Re2Se3S in P-1, interstitial H by an ML model of the study of a defect (r2SCAN+rVV10, against HSE06's band edges) (remark: further charges may be stable) => defect formation enthalpy at mid-gap EF under the growth conditions most favourable to the defect 1.5 eV
Ca₃C₃F₂ (010) in Cmcm, from the bulk band edges by ML-HSE06 => ionization potential 4.0 eV
cubic ZrIr₃ (100)/hexagonal GaN (101̄0) by ML-r2SCAN+rVV10 with HSE06 band edges (remark: this method failed a lab check) => n-type Schottky barrier height 1.4 eV
YB₃O₆ in C2/c by ML-r2SCAN => high-frequency dielectric constant 3.0